Values estimated by a neural network for known or invented materials (not calculations).

Crystal; Symmetry; Theory; Estimated band-gap energy [eV]
Cd3Si6Sb6S20; C2/m; ML-r2SCAN+rVV10; 1.24
RuCaCl6; P31m; ML-r2SCAN+U+rVV10; 0.53
Mg2Zr3NiOs2Ga; Amm2; ML-r2SCAN meta-GGA; 0.00
Pd3Cu2SeS; R3m; ML-r2SCAN meta-GGA; 0.00
Sr35BeO36; C2/m; ML-r2SCAN0; 5.94
GaSnIrS2; Cm; ML-r2SCAN meta-GGA; 1.10
Ca3CdGa2Se2S5; P-62m; ML-r2SCAN meta-GGA; 1.71
K6NaPu2AsSe10; C2/m; ML-r2SCAN+rVV10; 0.34